Neither calculated nor measured, every value below is a machine-learned model's estimate of what the named method would find. Some random noise has been added.

The entry for the Sc₅Si₃/SiGe(100) interface with chromium at an interstitial site (remark: an idealized interface) records the ML-DFT (r2SCAN) segregation energy (final minus initial energy as the dopant leaves the semiconductor interior for the best interface site) as -1.3 eV.
The segregation energy (minimum dopant energy over interface sites minus its energy within the semiconductor) for a substitutional beryllium atom in the interfacial region of lanthanum monosilicide/germanium(100) (remark: an idealized interface), according to ML-DFT (r2SCAN), is about -0.8 eV.
The predicted overall cluster binding energy (all species neutral, positive when more stable than the fully separated parts) for the C2AlV complex in diamond cubic Si, using ML-hybrid DFT (HSE06), is about 2.2 eV.
In ML-hybrid DFT (HSE06), the pair binding energy (neutral charge states, negative if unbound) associated with the nearest-neighbour configuration of substitutional oxygen on the Mo site and the barium-on-Te substitution in monolayer molybdenum ditelluride is 3.35 eV.
With the ML-DFT (r2SCAN) functional, the best-site segregation energy (interface minus semiconductor interior) for nitrogen substituting for Si at the interface of molybdenum mononitride on silicon(100) (remark: an idealized interface) works out to -2.2 eV.
Result for a single bismuth atom replacing Si at the interface between ZrW₂ and silicon(111) (remark: an idealized interface), ML-DFT (r2SCAN) level, solute segregation energy (energy with the dopant at its preferred interface site less that with it in the semiconductor): about -0.91 eV.
Method: ML-hybrid DFT (HSE06); property: pair binding energy (positive = bound) for neutral pair from neutral constituents; structure: the Ta(Si)–Pt(Si) complex in zinc blende Si0.5Ge0.5 (atomically ordered alloy); value: 1.8 eV.
The dopant segregation energy (best interface site relative to the semiconductor interior, negative if the interface is preferred) obtained with ML-DFT (r2SCAN) for the ruthenium/germanium(111) heterointerface hosting an extra vanadium atom between lattice sites (remark: an idealized interface) is -1.81 eV.
For a system consisting of the boron interstitial located at the silicon(111)/antimony boundary (remark: an idealized interface), the ML-DFT (r2SCAN) minimum segregation energy (interface minus semiconductor interior, at the most favourable site) is -2.5 eV.
With exchange and correlation described by ML-DFT (r2SCAN), the relaxed adhesion energy (work per area to split the interface, minimized over which surface keeps the impurity) for Cu₃Au(111)/magnesium oxide (001) (rock salt type) with carbon at a coverage of 0.58 ML between film and substrate (remark: not checked against measurements) is 0.0 J/m².
Within ML-DFT (r2SCAN), the interfacial dopant segregation energy for an interface between a-Y₂O₃ and SiGe(100) containing the Cu_i defect (remark: an idealized interface; a learned potential made the glass) comes to -0.14 eV.
The predicted relaxed separation work for cobalt(0001) on hafnium oxide (111) (baddeleyite structure) with 12.3 chlorine atoms per square nanometre where the two meet (remark: this method failed a lab check: a work of adhesion's change between two substrates), using ML-r2SCAN+rVV10, is 0.66 J/m².
The entry for Ru(i)-Sr(Ge) in zinc-blende SiGe (F-43m, an ordered alloy) records the ML-hybrid DFT (HSE06) binding energy Eb (energy released on pairing) for neutral pair from neutral constituents as about 2.9 eV.
Density functional theory with ML-hybrid DFT (HSE06) puts the binding energy (positive if they attract) (between neutral defects) for a gold interstitial defect complexed with an aluminum substitutional on indium in cubic In₂O₃ at 0.7 eV.
What does ML-DFT (r2SCAN) give for the work of separation (relaxed, with the impurity staying on whichever surface gives the lower energy) of cobalt(0001) in contact with tantalum pentoxide (100) (B-type pentoxide type) across an interface containing 10.0 chlorine atoms per square nanometre (remark: not checked against measurements)? 0.05 J/m².
Going by ML-DFT (r2SCAN), the impurity-modified work of separation for the aluminum(001)/hafnium carbide (110) (rock salt type) stack with 0.42 ML of hydrogen between the layers (remark: not checked against measurements) should be about 2.3 J/m².
Entry for the (Fe_{i}–Ca_{Y}) defect complex in C-type Y2O3: ML-hybrid DFT (HSE06) binding energy (neutral pair from neutral constituents, energy cost of separating the pair) = 5.26 eV.
According to ML-hybrid DFT (HSE06), the binding energy Eb (positive means attraction) for neutral defects for Ti on Ge's site next to interstitial Au in rutile GeO2 (P42/mnm) equals about 0.6 eV.
